Estimates from a network trained on simulations for known or invented materials.

With ML-DFT-r2SCAN, we obtain for amorphous Si97Al3 oxynitride with 28% N (remark: a learned potential made the glass) an energy of formation (E_form) of -2.29 eV/atom.
With ML-DFT-r2SCAN, we obtain for melt-quenched amorphous yttrium silicon magnesium oxide (Y₀.₄₉Si₀.₄₅Mg₀.₀₆O₁.₆₉₅) (remark: a learned potential made the glass) an energy of formation (E_form) of -3.38 eV/atom.